Approximate values from a learned model (not first-principles results):

| Crystal | Symmetry | Case | Method | Remark | Result |
|---|---|---|---|---|---|
| Pbca PdSe2(001) on R-3m Sb2Te3(0001) | - | - | ML-r2SCAN+rVV10 with HSE06 band edges | - | valence band offset E$_{v}$(PdSe$_{2}$) − E$_{v}$(Sb$_{2}$Te$_{3}$) -0.2 eV |
| Hf$_{9}$Ni$_{4}$Fe intermetallic | P6$_{3}$/mmc, #194 | (10$\bar{1}$0)-oriented surface | ML-RPBE | - | adsorption energy of atomic oxygen at the GGA-RPBE level -3.3 eV |
| Ge$_{21}$S$_{37}$Se$_{42}$ glass | - | - | ML-r2SCAN+rVV10 | a learned potential made the glass | Young's modulus E 12 GPa |
| InHClF$_{3}$($\bar{1}$11) | P$\bar{1}$, #2 | - | ML-r2SCAN+rVV10 | - | surface formation energy 0.3 J/m2 |
| L10 NbIr(101)/orthorhombic ZnSiN$_{2}$(100) Schottky contact | - | - | ML-r2SCAN+rVV10 with HSE06 band edges | this method failed a lab check | Schottky barrier height for electrons 2.4 eV |
| magnesium cadmium sulfide MgCd$_{4}$S$_{5}$ | I$\bar{4}$, #82 | lithium substitutional on magnesium | ML-r2SCAN+rVV10 with HSE06 band edges | further charges may be stable | charge-state transition level (0/-1) referenced to the VBM 0.4 eV |
| orthorhombic perovskite-structured YAlO$_{3}$(100) with a TiAl(101) overlayer | - | - | ML-r2SCAN+rVV10 with HSE06 band edges | - | Schottky barrier height for electrons 2.7 eV |
| ML GaS in contact with VS$_{2}$ | - | - | ML-r2SCAN+rVV10 with HSE06 band edges | this method failed a lab check | Schottky barrier height for electrons 2.0 eV |
| Be3CdSe4 | Pmn21 | - | ML-r2SCAN+rVV10 | - | electron effective mass m* 0.3 mₑ |
| C$_{7}$H$_{6}$BrCl | Pna2$_{1}$, #33 | - | ML-r2SCAN+rVV10 | - | elastic shear modulus 4.8 GPa |
| calcium platinum phosphide Ca$_{3}$PtP$_{2}$ | Pnma, #62 | - | ML-DFT (r2SCAN) | - | electron effective mass m* 0.8 mₑ |
| NaSm$_{6}$Ga$_{3}$Si$_{3}$Ge$_{4}$ | P2/m, #10 | - | ML-DFT (r2SCAN) | 4f levels left out | predicted band gap E$_{g}$ 0.0 eV |
| Sr$_{2}$Nb$_{18}$Al$_{12}$Cu$_{5}$Mo$_{3}$ | R$\bar{3}$m, #166 | - | ML-DFT (r2SCAN) | - | Drude plasma frequency 2.2 eV |
| bismuth(III) telluride | C2/m, #12 | antimony substitutional on tellurium, optimal growth conditions for forming the defect | ML-r2SCAN+rVV10 with HSE06 band edges | further charges may be stable | formation energy ΔE$_{f}$ with the Fermi level at the center of the bandgap 0.7 eV |
| cesium thallium cadmium iodide Cs$_{5}$Tl$_{3}$Cd$_{3}$I$_{20}$ | C2/m, #12 | - | ML-r2SCAN+rVV10 | - | electron effective mass m* 0.5 mₑ |
| NaAcOBr$_{2}$ | P4/nmm, #129 | - | ML-DFT (r2SCAN) | without LO-TO splitting | highest optical phonon frequency at Γ 465 cm⁻¹ |
| amorphous Sb90Y10 oxynitride with 40% N | - | - | ML-DFT (r2SCAN) | a learned potential made the glass | formation energy E$_{f}$ -1.2 eV atom⁻¹ |
| W$_{5}$Si$_{3}$ on a F-terminated diamond(001) substrate | - | - | ML-r2SCAN with HSE06 band edges | this method failed a lab check | Schottky barrier height for electrons 1.6 eV |
| sodium calcium rhodium oxide Na$_{3}$Ca$_{4}$Rh$_{8}$O$_{20}$ | R$\bar{3}$m, #166 | - | ML-DFT (r2SCAN) | - | predicted band gap E$_{g}$ 0.0 eV |
| lithium in silver at 800 K | - | - | ML-DFT (r2SCAN) | - | grain boundary segregation free energy -0.1 eV |
| tugarinovite-structured WO$_{2}$(100) with an Ir(111) overlayer | - | - | ML-r2SCAN+rVV10 | this method failed a lab check | separation work 2.2 J/m2 |
| CaPt intermetallic | Fm$\bar{3}$m, #225 | - | ML-hybrid DFT (HSE06) | - | ε$_{inf}$ 16 |
| Rh$_{2}$TeSeBr$_{2}$ | Cm, #8 | - | ML-hybrid DFT (HSE06) | - | predicted band gap E$_{g}$ 1.5 eV |
| CaFe2O4-type strontium yttrium oxide | - | - | ML-DFT (r2SCAN) | without LO-TO splitting | highest optical phonon frequency at Γ 622 cm⁻¹ |
| aluminum tungsten oxide AlWO$_{4}$ | Cm, #8 | - | ML-r2SCAN+U | - | elastic shear modulus 127 GPa |
| BaI$_{2}$·2H$_{2}$O | C2/c, #15 | - | ML-DFT (r2SCAN) | - | electron effective mass m* 0.3 mₑ |
| Ge$_{27}$Ga$_{9}$S$_{55}$Te$_{9}$ glass | - | - | ML-hybrid DFT (HSE06) | a learned potential made the glass | predicted band gap E$_{g}$ excluding band-tail states 2.3 eV |
| GaTi6SbO16 | Pmmm | - | ML-r2SCAN+U | without LO-TO splitting | highest optical phonon frequency at Γ 833 cm⁻¹ |
| In$_{x}$Al$_{1-x}$As (x = 0.375)/Al$_{0.6875}$Ga$_{0.3125}$As$_{0.5625}$Sb$_{0.4375}$ interface on a (001) AlAs$_{0.9375}$P$_{0.0625}$ substrate | - | - | ML-HSE06 with spin–orbit coupling | this method failed a lab check | conduction band offset E$_{c}$(Al$_{0.6875}$Ga$_{0.3125}$As$_{0.5625}$Sb$_{0.4375}$) − E$_{c}$(In$_{0.375}$Al$_{0.625}$As) 0.0 eV |
| CaNi$_{2}$Ga(AsO$_{4}$)$_{3}$ | P2$_{1}$/c, #14 | calcium interstitial migration, ion charge: 2, path: the easiest | ML-HSE06 on a learned potential's paths | - | activation energy for migration 1.0 eV |
| Zr$_{3}$Nb$_{3}$In$_{2}$PdC$_{2}$ | P$\bar{6}$, #174 | - | ML-DFT (r2SCAN) | - | resistivity ρ at 300 K 59 uOhm cm |
| Pt$_{4}$Cu$_{3}$Ga intermetallic | I4/mmm, #139 | - | ML-DFT (r2SCAN) | - | predicted band gap E$_{g}$ 0.0 eV |